Machine-learning estimates, not calculations

Crystal, Space group, Case, Theory, Remark, Result
rhombohedral perovskite LaAlO3, -, complex of substitutional Cl on the O sublattice and La at an Al site, surrogate HSE06, -, "binding energy, neutral complex from neutral partners 0.36 eV"
quartz (SiO2), P3221, one F atom in place of a host O atom and one O atom in an interstitial position on neighbouring sites, estimated HSE06, shallow levels aren't counted, ε(0/-1) − E_V 2.4 eV
bixbyite Y2O3, -, substitutional Mo on the Y sublattice next to Si replacing an O atom, ML-HSE06, shallow levels aren't counted, energy of the +2/+1 transition below the conduction band bottom 3.03 eV
"In0.5Ga0.5As, with In and Ga in alternate (001) planes (the real alloy is mostly random)", -, Al on In's site next to Cd on In's site, estimated HSE06, -, binding energy (attraction positive) for Al_In(0) + Cd_In(-1) → Al_In–Cd_In(-1) -0.02 eV
diamond, -, Si(C) diffusing via V(C) in charge state -1, ML-estimated r2SCAN, -, hopping barrier for long-range diffusion 7.61 eV
quartz-type GeO2, -, Zr on Ge's site next to interstitial C, ML-estimated HSE06, shallow levels aren't counted, ε(+1/0) − E_V 3.35 eV
alpha-GaN, -, S on the N sublattice adjacent to the Li interstitial, estimated HSE06, -, E_B (neutral) -0.42 eV
theta-Al2O3, -, complex of hafnium in place of one aluminum atom and sodium substituting for aluminum, ML-estimated HSE06, shallow levels aren't counted, transition level below conduction band (+1/0) 5.74 eV
4H-SiC, -, complex of the Sb-on-Si substitution and one Sc atom in place of a host Si atom at nearest-neighbour separation, ML-predicted HSE06, shallow levels aren't counted, location of ε(+1/0) above the valence band edge 0.16 eV
diamond cubic Si, Fd-3m, interstitial Na next to interstitial Ni, ML-predicted HSE06, -, binding energy (positive if they attract) (Na_i(+1) + Ni_i(0) → Na_i–Ni_i(+1)) 0.06 eV
α-SnO, P4/nmm, nearest-neighbor pair of a lithium atom at an interstitial site and a Cd_Sn substitution, estimated HSE06, shallow levels aren't counted, energy of the +1/-1 transition above the valence band top 0.18 eV
AlN, P63mc, "Bi migration by the interstitial mechanism, wurtzite, charge -1", surrogate HSE06, -, migration barrier 1.53 eV
HfSiO4, I41/amd, complex of substitutional La on the Hf sublattice and a V_Si vacancy, ML-HSE06, -, binding energy of the complex formed via La_Hf(-1) + v_Si(-1) → La_Hf–v_Si(-2) 0.49 eV
β-Si3N4, -, one C atom in an interstitial position immediately neighbouring Y on the Si sublattice, ML-estimated HSE06, -, "binding energy, neutral complex from neutral partners 2.69 eV"
"Hf0.5Zr0.5O2 in hafnia's polar orthorhombic form, with Hf and Zr in alternate (001) planes", -, nearest-neighbor pair of a Fe atom occupying a Hf site and Al on the Hf site, ML-predicted HSE06, shallow levels aren't counted, energy of the +1/0 transition below the conduction band bottom 4.8 eV
monoclinic ZrO2, -, complex of one Al atom in place of a host Zr atom and the W-on-Zr substitution at nearest-neighbour separation, ML-HSE06, shallow levels aren't counted, (+1/0) level measured from the valence band maximum 3.26 eV